Surrogate-model predictions

Within ML-predicted r2SCAN+rVV10, orthorhombic ZrGe2 (021) covered by cubic MgPd (111) is found to have a work of interfacial separation of 2.65 J/m^2. Pm-3m SrZrO3(110) on I-4 ZnAl2Te4(100) was studied in ML-predicted r2SCAN+rVV10, where its work of interfacial separation equals 0.29 J/m^2. rutile CoF2 (100) covered by trigonal BaSb2O6 (10-12) was studied in ML-predicted r2SCAN+rVV10, where its work of interfacial separation equals 0.83 J/m^2. Within ML-predicted r2SCAN+rVV10, cubic TiPtGe (110) covered by tetragonal ZnSnAs2 (110) is found to have a work of interfacial separation of 2.49 J/m^2. Within ML-predicted r2SCAN+rVV10, trigonal Ag2F (10-10) covered by orthorhombic ScGe (001) is found to have a work of interfacial separation of 2.54 J/m^2. Within ML-predicted r2SCAN+rVV10, L12 VRh3 (100) covered by bcc Mo (111) is found to have a work of interfacial separation of 4.97 J/m^2. Within ML-predicted r2SCAN+rVV10, cubic Ni3Ge (111) covered by cubic ScSb (100) is found to have a work of interfacial separation of 2.22 J/m^2. Within ML-predicted r2SCAN+rVV10, tetragonal KAlF4 (001) covered by tetragonal PdHg (101) (remark: this method failed a lab check: work of separation) is found to have a work of interfacial separation of 0.23 J/m^2. Within ML-predicted r2SCAN+rVV10, Pm-3m HoRh(111) on Fm-3m Ni(111) is found to have a work of interfacial separation of 3.45 J/m^2. Within ML-predicted r2SCAN+rVV10, rhombohedral AgInO2 (01-12) covered by fcc Al (110) (remark: this method failed a lab check: work of separation) is found to have a work of interfacial separation of 1.88 J/m^2. C40 TaGe2 (0001) covered by hexagonal ZrB2 (0001) was studied in ML-predicted r2SCAN+rVV10, where its work of interfacial separation equals 4.35 J/m^2. Within ML-predicted r2SCAN+rVV10, cubic K2PdCl6 (110) covered by cubic ThN (111) (remark: this method failed a lab check: work of separation) is found to have a work of interfacial separation of 2.85 J/m^2. Pm-3m YZn(100) on R-3c InF3(11-20) was studied in ML-predicted r2SCAN+rVV10 (remark: this method failed a lab check: work of separation), where its work of interfacial separation equals 3.66 J/m^2. Within ML-predicted r2SCAN+rVV10, tetragonal MoO2 (101) covered by orthorhombic Co2Si (001) is found to have a work of interfacial separation of 2.44 J/m^2. Within ML-predicted r2SCAN+rVV10, P63/mmc MoTe2(0001) on P63/m Ba4Ta2O9(0001) is found to have a work of interfacial separation of 0.27 J/m^2. C15 YNi2 (110) covered by η′-Cu6Sn5 (100) was studied in ML-predicted r2SCAN+rVV10, where its work of interfacial separation equals 3 J/m^2. Within ML-predicted r2SCAN+rVV10, trigonal Ag2F (01-11) covered by hexagonal V2AlC (10-10) is found to have a work of interfacial separation of 2.01 J/m^2. β-BaO2H2 (001) covered by fcc Pt (111) was studied in ML-predicted r2SCAN+rVV10 (remark: this method failed a lab check: work of separation), where its work of interfacial separation equals 0.89 J/m^2. Pa-3 MgSe2(110) on Fm-3m K2S(110) was studied in ML-predicted r2SCAN+rVV10, where its work of interfacial separation equals 0.65 J/m^2. Within ML-predicted r2SCAN+rVV10, α-Pt2Si (112) covered by orthorhombic Ag3Sn (100) is found to have a work of interfacial separation of 2.27 J/m^2. Within ML-predicted r2SCAN+rVV10, cubic ScPdSb (110) covered by tetragonal Cr5B3 (112) (remark: this method failed a lab check: work of separation) is found to have a work of interfacial separation of 3.02 J/m^2. P63/mmc C(0001) on Pc Ag2ZnSiO4(010) was studied in ML-predicted r2SCAN+rVV10 (remark: this method failed a lab check: work of separation), where its work of interfacial separation equals 0.44 J/m^2. Within ML-predicted r2SCAN+rVV10, Fm-3m DyH2(111) on I41/amd ScPO4(110) (remark: this method failed a lab check: work of separation) is found to have a work of interfacial separation of 1.16 J/m^2. cubic Fe (110) covered by orthorhombic Pt3Ge2 (100) was studied in ML-predicted r2SCAN+rVV10, where its work of interfacial separation equals 3.74 J/m^2. cubic AgBr (100) covered by monoclinic CuAl (001) was studied in ML-predicted r2SCAN+rVV10 (remark: this method failed a lab check: work of separation), where its work of interfacial separation equals 1.35 J/m^2. Within ML-predicted r2SCAN+rVV10, P63/mmc Hf3Al3C5(0001) on Imma MgB7(001) (remark: this method failed a lab check: work of separation) is found to have a work of interfacial separation of 2.54 J/m^2. Within ML-predicted r2SCAN+rVV10, tetragonal Ba4As2O (101) covered by fcc Au (100) (remark: this method failed a lab check: work of separation) is found to have a work of interfacial separation of 1.28 J/m^2. rhombohedral NaTlO2 (10-14) covered by AuCu3-type TmIn3 (100) was studied in ML-predicted r2SCAN+rVV10 (remark: this method failed a lab check: work of separation), where its work of interfacial separation equals 1.9 J/m^2. Mg (0001) on a TaN (11−20) (ε-TaN structure) substrate was studied in ML-predicted r2SCAN+rVV10 (remark: this method has passed no lab check, and failed one on pairs that react), where its work of separation (WoS) equals 2.03 J/m^2. Within ML-predicted r2SCAN+rVV10, Fm-3m TiC(100) on P213 FeSi(110) (remark: this method failed a lab check: work of separation) is found to have a work of interfacial separation of 2.96 J/m^2. Within ML-predicted r2SCAN+rVV10, Pnma Co2Si(100) on Cmcm HfSi2(010) is found to have a work of interfacial separation of 5.53 J/m^2. Na (110) on a ZrO2 (110) (polar orthorhombic hafnia structure) substrate was studied in ML-predicted r2SCAN+rVV10 (remark: this method failed a lab check: a work of adhesion's change between two substrates), where its work of separation (WoS) equals 0.78 J/m^2.